Estimated by a model fitted to DFT

estimated r2SCAN+rVV10 gives Pd16S7(110)/Pd2B(010) an ideal work of separation (W_sep) of 3.28 J/m². estimated r2SCAN+rVV10 predicts that Pm-3m TmTl(110) on P4/mmm BaNb4O6(001) has an ideal work of separation (W_sep) of 2.07 J/m².